ML-HSE predicts that (H$_{3}$O)HSeO$_{4}$ (P2$_{1}$2$_{1}$2$_{1}$, #19) has an estimated band-gap energy of 5.87 eV.
ML-HSE06+SOC gives the junction between In$_{x}$Ga$_{1-x}$As (x = 0.6875) and ZnSe$_{1-x}$Te$_{x}$ (x = 0.5) on a (001) Hg$_{0.0625}$Zn$_{0.9375}$Te substrate (remark: this method failed a lab check) a valence band offset ΔE$_{v}$ (positive if lower in the second layer) of 0.34 eV.
ML-r²SCAN predicts that PtSn deposited on amorphous HfO$_{2}$, with 7 O/nm² at the interface (remark: a learned potential made the glass) has an unrelaxed W$_{ad}$ of 2.70 J/m^2.
ML-r2SCAN+rVV10 predicts that Pd (001) on Ta-terminated tungsten carbide-type TaN (0001) (remark: this method failed a lab check) has a W$_{sep}$ of 5.90 J/m^2.
ML-r²SCAN gives K$_{2}$CdI$_{2}$F$_{2}$ (P1, #1) a high-frequency dielectric constant of 3.00.
ML-r2SCAN+rVV10 gives the In (001)/1L ZrNCl contact a work per unit area to rigidly separate the interface of 0.29 J/m^2.
ML-r2SCAN+rVV10 predicts that the (11-1) surface of YReS2O2F2 (Cc) has an ionization potential of 6.58 eV.
ML-r²SCAN predicts that MgHfF$_{6}$ (Fm$\bar{3}$m, #225) has an average electron effective mass of 1.98 mₑ.
ML-r²SCAN gives BiTiNbO$_{6}$ (P$\bar{3}$1c, #163) (remark: without LO-TO splitting) an ω$_{max}$(Γ) of 729 cm^-1.
ML-r2SCAN+rVV10 gives Ru(0001) on Ta2Si(112) (CuAl2 structure) (remark: this method failed a lab check) a W$_{sep}$ of 5.06 J/m^2.
ML-r2SCAN+rVV10 predicts that amorphous As70Ta6Te24 (remark: a learned potential made the glass) has a ΔE$_{f}$ of 0.05 eV atom⁻¹.
ML-r²SCAN gives a Va$_{O}^{0}$ center in CdSc$_{4}$InO$_{8}$ (F$\bar{4}$3m, #216) (O-rich limit) an E$_{form}$ of 4.52 eV.
ML-r2SCAN+U gives KYCu2O4 (I4/mmm) a shear modulus of 63 GPa.
ML-r2SCAN+rVV10 gives cobalt hydroxide fluoride (I$\bar{4}$, #82) an estimated band-gap energy of 1.66 eV.
ML-r2SCAN and HSE06 predicts that Mg$_{3}$CdAs$_{2}$I$_{2}$ (I$\bar{4}$2d, #122) has a high-frequency dielectric constant of 5.25.
ML-r2SCAN+rVV10 with HSE06 band edges gives the tetragonal SrHBr (001)/monoclinic SrGeO$_{3}$ (11$\bar{1}$) interface a valence band offset ΔE$_{v}$ (positive if lower in the substrate) of 1.52 eV.